Neural-network predictions (not simulated directly)

When K6Rb2SO3 in P1 is calculated with ML-DFT (r2SCAN), the enthalpy of formation is -1.16 eV per atom.
We ran ML-DFT (r2SCAN) on the (Mg_Ca + Ca_Mg) defect complex in calcium magnesium nitride in P-3m1 (charge: 0) and found that its energy cost of swapping two nearby atoms is 2.20 eV.
We ran ML-r2SCAN+rVV10 on the (010) surface of Ca3LuSb3 in Cc and found that its E_surf is 0.93 J/m2.
When a Co interstitial in thallium metavanadate in P2_1/c is calculated with an ML model of the study of a defect (r2SCAN, against HSE06's band edges) (remark: further charges may be stable), the E_f(defect) at EF = (EV + EC)/2 for the most favorable chemical potentials is 0.99 eV.
When Ta4MoS8 in P4_2/mnm is calculated with ML-r2SCAN+rVV10, the bare plasma frequency ωpl is 1.81 eV.
When In0.375Al0.625Sb/In0.3125Al0.6875As0.125Sb0.875 on GaSb(001) is calculated with ML-HSE06 + SOC (remark: this method failed a lab check), the electron barrier from In0.375Al0.625Sb into In0.3125Al0.6875As0.125Sb0.875 is 0.01 eV.
When Ir migration by the vacancy mechanism in Ir in P63/mmc (path: the easiest) is calculated with ML-r2SCAN on a learned potential's paths, the migration barrier Em is 2.24 eV.
When Na(110) deposited on SnO2-terminated cubic perovskite-type BaSnO3(001) is calculated with ML-r2SCAN+rVV10 (remark: this method failed a lab check), the W_sep is 1.66 J/m2.
When the junction between Si0.78125Ge0.125Sn0.09375 and Si0.875Sn0.125, pseudomorphic on Si(001) is calculated with ML-HSE06 + SOC (remark: this method failed a lab check), the hole barrier from Si0.78125Ge0.125Sn0.09375 into Si0.875Sn0.125 is 0.01 eV.
We ran ML-DFT (r2SCAN) on the (101) surface of Ba3SiO5 in I4/mcm (from the bulk band edges) and found that its ionisation energy is 4.29 eV.
When Si in dilute solid solution in beta-cobalt is calculated with ML-DFT (r2SCAN), the solution energy referenced to the solute's elemental chemical potential is -1.11 eV.
We ran ML-DFT (r2SCAN) on amorphous Sn-La-Si-O (cation ratio Sn:La:Si = 56:31:13) (remark: a learned potential made the glass) and found that its energy of formation (E_form) is -2.57 eV per atom.
When a W-for-vanadium substitution in cadmium orthovanadate in P2_1 (growth conditions giving the lowest defect formation energy) is calculated with ML-r2SCAN+rVV10 with HSE06 band edges (remark: further charges may be stable), the defect formation energy at mid-gap is -0.30 eV.
When the (100) Zr4C3 surface in C2/m is calculated with ML-RPBE, the RPBE ΔE_ads(*H) is -1.26 eV.
We ran ML-HSE06+D3 on Cd3Be(SH)SeS2Cl in P2_1/m and found that its estimated electronic band gap is 2.70 eV.
When YPdZr in P-6m2 is calculated with ML-DFT (r2SCAN), the enthalpy of formation is -0.49 eV per atom.